Estimated by a model fitted to DFT

crystal, symmetry, case, functional, remark, result
elemental silicon, -, "manganese interstitial migration, doubly positive", surrogate r²SCAN, -, migration barrier 0.74 eV
β-trisilicon tetranitride, P6_3/m, lutetium–zinc defect pair (LuSi–ZnSi), estimated HSE06, -, E_b for neutral defects (positive means attraction) 0.91 eV
cubic yttrium sesquioxide, Ia-3, magnesium–zirconium defect pair (MgY–ZrY), ML-estimated HSE06, shallow levels aren't counted, acceptor ionization energy (0/-1) 5.36 eV
gallium mononitride, -, nitrogen–manganese defect pair (N_Ga–Mn_i), ML-HSE06, shallow levels aren't counted, triple donor level (+3/+2) above E_v 0.59 eV
indium gallium zinc oxide, P2/m, "tungsten–iron defect pair (W_In–Fe_i), long-range-ordered alloy", ML-HSE06, -, E_b for W_In[+1] + Fe_i[0] → (W_In–Fe_i)[+1] (positive means attraction) 0.3 eV
beta-gallium sesquioxide, -, indium–iron defect pair (In_Ga–Fe_i), ML-predicted HSE06, -, E_b for In_Ga[0] + Fe_i[+2] → (In_Ga–Fe_i)[+2] (positive means attraction) -0.03 eV
gallium monoarsenide, -, vacancy–lithium defect pair (V_As–Li_i), estimated HSE06, -, E_b for Fermi energy at mid-gap (positive means attraction) 0.56 eV
zinc-blende carborundum, -, boron–fluorine defect pair (B_C–F_i), ML-estimated HSE06, -, E_b for neutral defects (positive means attraction) 2.89 eV